formula, symmetry, functional, remark, top zone-centre optical mode [cm-1]
monoclinic CaScF5, C2/c, ML-r²SCAN+U, without LO-TO splitting, 563
YbBPO5, P3221, ML-r2SCAN, without LO-TO splitting, 1225
monoclinic Zr2TiGeO8, P2, ML-r2SCAN, without LO-TO splitting, 783
orthorhombic Rb2Tl3PuO6, Imm2, ML-r²SCAN+U, without LO-TO splitting, 637